Please note that all values here are machine-learned estimates of the indicated method's results, not actual calculations or measurements. Some random noise has been added.

The value we adopt for the ML-hybrid DFT (HSE06) binding energy (positive if they attract) (between neutral defects) of a gold substitutional on magnesium complexed with a carbon substitutional on magnesium (Au$_\text{Mg}$–C$_\text{Mg}$) in rocksalt magnesium oxide is 4.77 eV.
The relaxed separation energy per unit area for an interface holding 2.7 atoms/nm² of C between Pb(111) and MgO(110) (rock salt structure) (remark: not checked against measurements), according to ML-DFT (r2SCAN), is 0.7 J m⁻².
If you need the pair binding energy (neutral defects, isolated defects minus complex) for interstitial B next to interstitial S in zinc-blende AlAs (F-43m), ML-hybrid DFT (HSE06) gives 2.4 eV.
Our ML-DFT (r2SCAN) estimate of the work of separation after relaxation for Pd(001)/HfO2(-111) (baddeleyite structure) with an amount of Mg equivalent to 0.61 ML between film and substrate (remark: not checked against measurements) is about 0.8 J m⁻².
Entry for an interface between ScGa2 (relaxed from COD 1523235) and SiGe(100) containing substitutional Be (remark: an idealized interface): ML-DFT (r2SCAN) interface segregation energy (referenced to the dopant inside the semiconductor, negative if the best interface site attracts it) = about -1.1 eV.
Modelling the H_i defect bound to a cluster of one In substituted next to a vacancy in diamond-cubic Ge (Fd-3m) with ML-hybrid DFT (HSE06), one finds that the trap binding energy (last interstitial only, all species neutral, positive if trapped) is 1.90 eV.
In the case of the La/Si(111) interface with an extra Fe atom between lattice sites (remark: an idealized interface), the interfacial segregation energy (energy at the preferred interface site, taking the semiconductor interior as zero) from ML-DFT (r2SCAN) is -1.7 eV.
Using ML-r²SCAN+rVV10, we find that the separation energy per unit area (after relaxation, impurity kept on the side that minimizes the energy) for a film of Mg(0001) on LaB6(111) (calcium hexaboride structure) with Zr at a coverage of 1.08 ML at the interface (remark: this method has passed no lab check, and failed one on pairs that react) is about 2.3 J m⁻².
